Read every value below as a machine-learned estimate of what the stated method would give, not as a calculation or measurement. Some random noise has been added.

What does ML-predicted hybrid DFT (HSE06) give for the neutral complex binding energy of single-layer WSe2 containing the S_Se substitutional defect and the copper-on-W substitution as nearest neighbours? 0.1 eV.
Our ML-predicted hybrid DFT (HSE06) estimate of the binding energy Eb for neutral pair from neutral constituents (positive means attraction) for a pair made of the Cl interstitial and the H interstitial (Cl_i–H_i) in θ-aluminium oxide is 3.81 eV.
Based on ML-predicted hybrid DFT (HSE06), the pair stabilization energy (energy saved by combining two neutral defects into a neutral complex) for the nearest-neighbour pair of an extra manganese atom on the monolayer and an extra sulfur atom on the monolayer in single-layer MoS2 is estimated at about 3.1 eV.
[ML-predicted hybrid DFT (HSE06)] The binding energy of the complex for neutral defects (energy cost of separating the pair) for the vacancy-silver pair (V_W–Ag_W) in 2H-tungsten(IV) selenide is 0.69 eV.
